Estimates, from a fitted model

Columns: ML-estimated volume per atom [Å^3]; ML-estimated thermal conductivity [W/(m K)]; ML-estimated Debye θ [K]; ML-estimated modulus of compression [gigapascals]; ML-estimated formation enthalpy [eV atom⁻¹]
PdTe6O13, 14.80 2.1 253 48 -1.06
Al4AgO6F, 10.95 4.8 592 150 -3.10
KISeF4, 20.9 0.72 169 15 -1.85
ZnH6I2NO2F2, 14.48 0.77 196 16 -1.09
Ba5Br10I2K2, 36.1 0.59 153 21 -2.39
Nd3Si2BrO8, 14.32 1.9 413 120 -3.48
Gd3Ag3Se2O12, 14.24 1.5 281 100 -1.90
LuIn, 25.2 29 179 62 -0.52
N8H7BrO2Zn, 10.81 1.1 273 17 -0.16
NaP2H5TeO6, 12.75 1.3 282 22 -1.48
KV2AgO4F4, 13.75 1.1 285 44 -2.40
RbLiN3O2, 15.01 1.3 257 22 -0.73
Li0.57Na0.03CoO2, 9.16 6.0 471 120 -1.55
P2_1/c CdSb2, 31.3 2.1 178 35 -0.04
BaCaSbF, 28.6 1.6 235 39 -2.32
K2CrSe2O6, 15.28 1.8 335 45 -1.66